Estimates, from a fitted model

Columns: ML-estimated high-frequency relative permittivity; ML-estimated melting point [K]; ML-estimated ΔH_f [eV per atom]
thallium(III) selenide (C2/c) 11, 632, -0.23
C1 Ga1 N2 3.9, 993, -0.12
Na3Y6BrO10 3.4, 2014, -3.35
Al0.9In0.1N 4.3, 2378, -1.47
Al1 As2 Na3 6.6, 1084, -0.63
P3W2N3Cl18 3.6, 370, -0.80
Ag1 Cl1 Cs1 I1 3.4, 672, -1.28
Ti5K4O12 3.8, 1493, -3.01
Cd3GeBr10 3.8, 608, -0.96
Al2 Ge1 Te4 (I-42m) 9, 1001, -0.46
Sn0.95Co0.05O (P4/nmm) 6.8, 1153, -1.44
Fe4 Ni1 P12 20, 1421, -0.45
Co1 F3 Tl1 3.1, 1097, -2.13
Ge0.19Pt0.81S 12, 1325, -0.44
Co1 In2 O4 4.1, 2100, -1.75
AgO3 7.2, 558, 0.13